Estimated by a model fitted to DFT

crystal, symmetry, case, method, remark, result
rutile germania, -, nearest-neighbor Sb_Ge–Y_Ge pair, estimated HSE06 hybrid DFT, -, "binding energy Eb (Fermi energy at mid-gap, positive = bound) 0.43 eV"
baddeleyite-type hafnia, -, nearest-neighbor Ag_Hf–Crᵢ pair, ML-estimated HSE06 hybrid DFT, -, "binding energy Eb (Ag_Hf³⁻ + Crᵢ¹⁺ -> (Ag_Hf–Crᵢ)²⁻, positive = bound) 1.6 eV"
quartz (silicon dioxide), No. 154, nearest-neighbor Zn_Si–Crᵢ pair, ML-estimated HSE06 hybrid DFT, -, "binding energy Eb (Zn_Si²⁻ + Crᵢ⁰ -> (Zn_Si–Crᵢ)²⁻, positive = bound) 0.76 eV"
zinc-blende ZnS, -, "diffusion of interstitial Si, net charge +4", surrogate HSE06 hybrid DFT, -, migration barrier 1.9 eV
alpha-aluminum oxide, No. 167, nearest-neighbor K_Al–Hᵢ pair, estimated HSE06 hybrid DFT, shallow levels aren't counted, E(1+/0) - E_VBM 1.32 eV
ordered Hf₀.₅Zr₀.₅O₂, No. 7, "nearest-neighbor K_Zr–Cuᵢ pair, ordered alloy phase", estimated HSE06 hybrid DFT, shallow levels aren't counted, E(1+/0) - E_VBM 1.33 eV
MgO (magnesia), No. 225, nearest-neighbor K_Mg–Sr_Mg pair, estimated HSE06 hybrid DFT, shallow levels aren't counted, E(2+/1+) - E_VBM 0.06 eV
zincite (zinc(II) oxide), -, nearest-neighbor Be_Zn–Liᵢ pair, surrogate HSE06 hybrid DFT, -, "binding energy Eb (Be_Zn⁰ + Liᵢ¹⁺ -> (Be_Zn–Liᵢ)¹⁺, positive = bound) 0.21 eV"
InGaZnO₄ (IGZO), No. 10, "nearest-neighbor Al_In–Sn_In pair, ordered alloy phase", ML-predicted HSE06 hybrid DFT, -, "binding energy Eb (neutral defects, positive = bound) -0.05 eV"
CuAu-I ordered InGaAs2, P-4m2, "Li on In's site next to a vacancy of Ga, an ordered alloy", ML-estimated HSE06 hybrid DFT, shallow levels aren't counted, E(0/1-) - E_VBM 0.09 eV
cubic gallium(III) arsenide, -, nearest-neighbor Sb_Ga–Sn_Ga pair, surrogate HSE06 hybrid DFT, -, "binding energy Eb (Sb_Ga²⁺ + Sn_Ga¹⁺ -> (Sb_Ga–Sn_Ga)³⁺, positive = bound) -0.59 eV"
3C-gallium(III) phosphide, -, nearest-neighbor Cl_P–Sn_Ga pair, ML-estimated HSE06 hybrid DFT, shallow levels aren't counted, E(2+/1+) - E_VBM 0.81 eV